Estimates for ideal, clean interfaces

Formula  Theory  Remark  Result
hexagonal ZrNi3(10-11) deposited on fcc Ni(100)  estimated r2SCAN+rVV10  -  interface separation energy 4.3 J m-2
rhombohedral LaCuO3(01-12) deposited on cubic Cu3NbSe4(100)  estimated r2SCAN+rVV10  this method failed a lab check: work of separation  interface separation energy 1.09 J m-2
Pm-3m FeNi3(111) on F-43m BN(111)A  estimated r2SCAN+rVV10  this method failed a lab check: work of separation  interface separation energy 3.84 J m-2
hexagonal Sc5Ge3(0001) deposited on cubic ScPt(111)  estimated r2SCAN+rVV10  -  interface separation energy 3.45 J m-2
hexagonal Hf5Si3(10-10) deposited on orthorhombic RuAs2(010)  estimated r2SCAN+rVV10  this method failed a lab check: work of separation  interface separation energy 3.1 J m-2
Fm-3m PtSn2(110) on R3c BiAlO3(11-20)  estimated r2SCAN+rVV10  this method failed a lab check: work of separation  interface separation energy 0.9 J m-2
CsCl-type ThTe(110) deposited on orthorhombic HfGeTe4(010)  estimated r2SCAN+rVV10  this method failed a lab check: work of separation  interface separation energy 0.92 J m-2
marcasite-type CuSe2(010) deposited on tetragonal TlAlF4(001)  estimated r2SCAN+rVV10  this method failed a lab check: work of separation  interface separation energy 0.27 J m-2
cubic SnF3(100) deposited on cubic Mg3NF3(100)  estimated r2SCAN+rVV10  -  interface separation energy 0.75 J m-2
P-3m1 SrMg2N2(0001) on P-3m1 SrMg2Sb2(0001)  estimated r2SCAN+rVV10  -  interface separation energy 0.99 J m-2
P63mc ZnO(11-20) on Fm-3m HoN(100)  estimated r2SCAN+rVV10  -  interface separation energy 1.46 J m-2
C15 ZrW2(110) deposited on fcc Au(111)  estimated r2SCAN+rVV10  -  interface separation energy 4.19 J m-2
C2/m MnPS3(001) on P-3c1 Mg4Nb2O9(0001)  estimated r2SCAN+rVV10  -  interface separation energy 0.42 J m-2
cubic LaPb3(111) deposited on fcc Ni(110)  estimated r2SCAN+rVV10  -  interface separation energy 2.86 J m-2
cubic HfN(100) deposited on cubic Ir(110)  estimated r2SCAN+rVV10  -  interface separation energy 3.95 J m-2
hexagonal Cr2AlC(0001) deposited on orthorhombic TlAgTe(001)  estimated r2SCAN+rVV10  this method failed a lab check: work of separation  interface separation energy 2.22 J m-2
P4132 Ta3Al2C(100) on I-42m Zr3GeO8(001)  estimated r2SCAN+rVV10  this method failed a lab check: work of separation  interface separation energy 2.49 J m-2
fcc Pb(110) deposited on cubic InP(100)  estimated r2SCAN+rVV10  this method failed a lab check: work of separation  interface separation energy 0.96 J m-2
hexagonal Mg(0001) deposited on perovskite PrScO3(001)  estimated r2SCAN+rVV10  this method failed a lab check: work of separation  interface separation energy 1 J m-2
zinc-blende AlSb(110) deposited on orthorhombic ScAlO3(001)  estimated r2SCAN+rVV10  -  interface separation energy 0.86 J m-2
Ir(001) on Hf-ended HfB2(0001) (aluminium diboride structure)  estimated r2SCAN+rVV10  this method has passed no lab check, and failed one on pairs that react  work of interfacial separation per unit area 7.08 J m-2
hexagonal NbSi2(0001) deposited on cubic FeRh(110)  estimated r2SCAN+rVV10  -  interface separation energy 4.1 J m-2
Pbam PbZrO3(001) on I-42m Cu2HgSiTe4(001)  estimated r2SCAN+rVV10  -  interface separation energy 0.75 J m-2
Pm-3m SrMg(110) on R-3c NdAlO3(10-14)  estimated r2SCAN+rVV10  this method failed a lab check: work of separation  interface separation energy 1.29 J m-2
ε-Cu15Si4(110) deposited on CsCl-type NdHg(110)  estimated r2SCAN+rVV10  -  interface separation energy 2.41 J m-2
cubic CoGa(110) deposited on hexagonal Zn(0001)  estimated r2SCAN+rVV10  -  interface separation energy 2.09 J m-2
L10 NbIr(101) deposited on orthorhombic ScAlN2(110) [wurtzite (10-10)]  estimated r2SCAN+rVV10  this method failed a lab check: work of separation  interface separation energy 3.31 J m-2
Mo(110) on Mo-ended MoB2(0001) (rhombohedral MoB2 structure)  estimated r2SCAN+rVV10  this method has passed no lab check, and failed one on pairs that react  work of interfacial separation per unit area 5.29 J m-2
I-43d Y2C3(110) on F-43m CdS(110)  estimated r2SCAN+rVV10  this method failed a lab check: work of separation  interface separation energy 1.86 J m-2
cubic Nb3Pt(111) deposited on monoclinic TaSe3(10-1)  estimated r2SCAN+rVV10  -  interface separation energy 2.45 J m-2
tetragonal NbP(001) deposited on orthorhombic PtGe(101)  estimated r2SCAN+rVV10  -  interface separation energy 3.74 J m-2
hexagonal TlInS2(0001) deposited on tetragonal MnF2(100)  estimated r2SCAN+rVV10  -  interface separation energy 0.24 J m-2